Surrogate-model predictions

ML-predicted r2SCAN+rVV10 gives Pm-3m TbHg(110) on Fd-3m Lu2Sn2O7(110) (remark: this method failed a lab check: work of separation) an ideal work of separation (W$_{sep}$) of 2.7 J/m².
ML-predicted r2SCAN+rVV10 predicts that NbAs(101) (I4$_1$md) deposited on Ca$_3$PN(110) (Pm$\bar{3}$m) (remark: this method failed a lab check: work of separation) has an ideal work of separation (W$_{sep}$) of 1.2 J/m².
ML-predicted r2SCAN+rVV10 predicts that YSi$_2$(103) (I4$_1$/amd) deposited on MoSi$_2$(001) (I4/mmm) has an ideal work of separation (W$_{sep}$) of 2.1 J/m².
ML-predicted r2SCAN+rVV10 predicts that Nb$_2$AlC(0001) (P6$_3$/mmc) deposited on Na$_2$Se(111) (Fm$\bar{3}$m) (remark: this method failed a lab check: work of separation) has an ideal work of separation (W$_{sep}$) of 0.9 J/m².
ML-predicted r2SCAN+rVV10 predicts that ZnS(10$\bar{1}$0) (P6$_3$mc) deposited on ZrO$_2$(101) (P4$_2$/nmc) has an ideal work of separation (W$_{sep}$) of 1 J/m².
ML-predicted r2SCAN+rVV10 predicts that Cu(001) deposited on Al$_2$SiO$_5$(001) (andalusite type) (remark: this method failed a lab check: a work of adhesion's change between two substrates) has a separation work of 0.8 J/m².
ML-predicted r2SCAN+rVV10 predicts that Nb$_3$Au(110) (Pm$\bar{3}$n) deposited on FeNi(100) (P4/mmm) has an ideal work of separation (W$_{sep}$) of 4.9 J/m².
ML-predicted r2SCAN+rVV10 gives FePt(100) (P4/mmm) deposited on Sn(110) (I4$_1$/amd) an ideal work of separation (W$_{sep}$) of 2.9 J/m².
ML-predicted r2SCAN+rVV10 predicts that NiGe(011) (Pnma) deposited on Ca(100) (Fm$\bar{3}$m) has an ideal work of separation (W$_{sep}$) of 2.3 J/m².
ML-predicted r2SCAN+rVV10 gives Li(110) (Im$\bar{3}$m) deposited on Os(10$\bar{1}$1) (P6$_3$/mmc) an ideal work of separation (W$_{sep}$) of 3.1 J/m².
ML-predicted r2SCAN+rVV10 gives TiRe(100) (Pm$\bar{3}$m) deposited on Cu$_3$Au(100) (Pm$\bar{3}$m) an ideal work of separation (W$_{sep}$) of 4.2 J/m².
ML-predicted r2SCAN+rVV10 predicts that IrO$_2$(110) (P4$_2$/mnm) deposited on NaMgAs(001) (P4/nmm) (remark: this method failed a lab check: work of separation) has an ideal work of separation (W$_{sep}$) of 1.1 J/m².